formula	space group	case	method	remark	result
Cs4MgBeF8	Cm	-	ML-DFT (r2SCAN)	-	me* 0.5 mₑ
orthorhombic Th14TaVGe9Pt49	Amm2	-	ML-DFT (r2SCAN)	-	free-carrier plasma frequency 2.1 eV
orthorhombic MgNiSi2O6	P212121	-	ML-hybrid DFT (HSE06)	-	estimated E_gap 5.6 eV
orthorhombic SrBeO2	Pnma	at 300 kelvin	ML-DFT (r2SCAN)	-	lattice thermal conductivity without isotope scattering 6 W m-1 K-1
triclinic Zn2PtSnO6	P-1	-	ML-DFT (r2SCAN)	-	estimated E_gap 1.6 eV
orthorhombic Sc5Ti3V10Ir6Rh12	Pmmm	-	ML-DFT (r2SCAN)	-	compression modulus 212 GPa
cubic Cs9PTe3	Pm-3m	-	ML-r2SCAN+rVV10	-	G 6 GPa
triclinic LiBeSiAgW2S8	P1	-	ML-DFT (r2SCAN)	-	estimated E_gap 1.8 eV
Cd(0001)/Ti2N(111) interface	-	-	ML-r2SCAN+rVV10	this method failed a lab check	interface separation energy 1.7 J/m²
P-62m CaAgAs(10-10) grown on P21/c TaON(11-1)	-	-	ML-r2SCAN+rVV10 with HSE06 band edges	-	valence band offset Ev(CaAgAs) − Ev(TaON) 2.9 eV
P21/m MoTe2(001)/R-3m KPrS2(10-14)	-	-	ML-r2SCAN+rVV10 with HSE06 band edges	this method failed a lab check; 4f levels left out	Ec − EF at the interface 2.2 eV
monoclinic Cu2FeCo	P21/m	-	ML-DFT (r2SCAN)	-	formation energy 0.1 eV atom⁻¹
film of Pt2Sn3 on Si(001)	-	-	ML-DFT (r2SCAN)	-	energy per unit interface area 0.5 J/m²
NiPd2Mn2	I4/mmm	neutral Ni vacancy, Ni-rich	ML-DFT (r2SCAN)	-	formation enthalpy 1.4 eV
trigonal BiVRuO6	P312	-	ML-r2SCAN+U	-	free-carrier plasma frequency 1.1 eV
monoclinic Ti9AuTe2	Cm	-	ML-DFT (r2SCAN)	-	free-carrier plasma frequency 1.6 eV
Ag(001) on Mg2SiO4(100) (olivine structure)	-	-	ML-r2SCAN+rVV10	this method failed a lab check	interface separation energy 0.8 J/m²
tetragonal SrMnGaGe2	I-4m2	-	ML-DFT (r2SCAN)	-	estimated E_gap 0.0 eV
monoclinic Sc2S3	C2/m	point defect N_S	ML-r2SCAN with HSE06 band edges	further charges may be stable	(0/1−) charge transition level above the VBM 0.1 eV
ML phosphorene supported on NbSe2	-	-	ML-r2SCAN+rVV10 with HSE06 band edges	this method failed a lab check	Ec − EF at the interface 1.3 eV
hexagonal GaS	P-6m2	point defect N_S	ML-hybrid DFT (HSE06)	further charges may be stable	(0/1−) charge transition level above the VBM 0.5 eV
La2NiGeO6	P21/c	-	ML-r2SCAN+U	-	compression modulus 175 GPa
tetragonal Pr4GaSe3 (116) surface	I4122	-	ML-DFT (r2SCAN)	-	specific surface energy 0.7 J/m²
tetragonal AgBiF4	P4/mmm	-	ML-hybrid DFT (HSE06)	-	estimated E_gap 3.8 eV